formula & theory & remark & Schottky barrier Φ$_{n}$ [eV] \\
\hline
film of R$\bar{3}$m PtCoO$_{2}$ (01$\bar{1}$2) on Pnma Ca$_{3}$AsN (001), lattice match 4 & ML-r²SCAN+rVV10 with HSE06 band edges & this method failed a lab check & 1.6 \\
film of Fm$\bar{3}$m YP (100) on P$\bar{4}$m2 GaBP$_{2}$ (001) [zincblende (100)] & ML-r²SCAN+rVV10 with HSE06 band edges & this method failed a lab check & 1.3 \\
film of Fm$\bar{3}$m HfC (100) on R$\bar{3}$m KLaTe$_{2}$ (10$\bar{1}$4) & ML-r²SCAN+rVV10 with HSE06 band edges & this method failed a lab check & 1.1 \\
film of I4/mmm TiAl$_{3}$ (101) on P2$_{1}$/c La$_{2}$SiO$_{5}$ (010), lattice match 2 & ML-r²SCAN+rVV10 with HSE06 band edges & this method failed a lab check & 1.7 \\
film of P$\bar{6}$m2 MoP (10$\bar{1}$0) on Fm$\bar{3}$m NaBr (100) & ML-r²SCAN+rVV10 with HSE06 band edges & this method failed a lab check & 3.7 \\
Pm-3m SmRh(100) on Fm-3m K2S(110), fit 2 & ML-r²SCAN+rVV10 with HSE06 band edges & this method failed a lab check; 4f levels left out & 0.7 \\
film of Pnma ZrPtGe (001) on P6$_{3}$/mmc K$_{3}$As (10$\bar{1}$0) & ML-r²SCAN+rVV10 with HSE06 band edges & this method failed a lab check & -0.2 \\
film of Fm$\bar{3}$m Pd (100) on R$\bar{3}$c TeO$_{3}$ (10$\bar{1}$1) & ML-r²SCAN+rVV10 with HSE06 band edges & this method failed a lab check & 0.1 \\
Pm-3m ScAl3(100) on R-3 ZnGeO3(0001), fit 2 & ML-r²SCAN+rVV10 with HSE06 band edges & this method failed a lab check & 0.2 \\
film of I4/mmm In (110) on Cm B$_{4}$C (010) & ML-r²SCAN+rVV10 with HSE06 band edges & this method failed a lab check & 2.0 \\
film of I4/mmm Pt$_{2}$Si (100) on Cccm SrGa$_{2}$Te$_{4}$ (010) & ML-r²SCAN+rVV10 with HSE06 band edges & this method failed a lab check & 0.1 \\
Fm-3m Cu(110) on Pnna BiTaO4(010) & ML-r²SCAN+rVV10 with HSE06 band edges & this method failed a lab check & 1.5 \\